Machine-learning estimates, not calculations

With ML-predicted r2SCAN+rVV10, we obtain for Im-3m Ta(110) on Fd-3m Fe3O4(110) a W_sep of 3.66 J/m².
With ML-predicted r2SCAN+rVV10, we obtain for P63/mcm Zr5Al3C(10-11) on P4/nmm LaOF(100) (remark: this method failed a lab check: work of separation) a W_sep of 1.32 J/m².
Calculations on I41md NbP(001) on I4/mmm TiAl3(001) with ML-predicted r2SCAN+rVV10 yield a W_sep of 4 J/m².
Calculations on Im-3m Ta(100) on P4/mmm NbRu(101) with ML-predicted r2SCAN+rVV10 yield a W_sep of 4.59 J/m².
Calculations on P41212 TeO2(100) on Imm2 SrSi6N8(010) with ML-predicted r2SCAN+rVV10 yield a W_sep of 1.64 J/m².
Calculations on Fd-3m MgAl2O4(111) on Pnnm RuP2(010) with ML-predicted r2SCAN+rVV10 yield a W_sep of 1.54 J/m².
Calculations on Im-3m W(100) on Cmme Pb2OClF(010) with ML-predicted r2SCAN+rVV10 (remark: this method failed a lab check: work of separation) yield a W_sep of 1.02 J/m².
Calculations on Pmn21 Cu2MgSiSe4(010) on Fm-3m CaF2(111) with ML-predicted r2SCAN+rVV10 yield a W_sep of 0.33 J/m².
Calculations on a Ru(0001)/CoSi2(110) (fluorite structure) stack with ML-predicted r2SCAN+rVV10 (remark: this method has passed no lab check, and failed one on pairs that react) yield a W_sep of 4.59 J/m².
Calculations on Fm-3m Pd(110) on F-43m ZnS(110) with ML-predicted r2SCAN+rVV10 (remark: this method failed a lab check: work of separation) yield a W_sep of 1.69 J/m².
Calculations on F-43m BAs(100) on Pmn21 Ag3PS4(100) with ML-predicted r2SCAN+rVV10 yield a W_sep of 1.42 J/m².
With ML-predicted r2SCAN+rVV10, we obtain for Fm-3m HfC(100) on Pnma Ca2Ge(001) (remark: this method failed a lab check: work of separation) a W_sep of 1.26 J/m².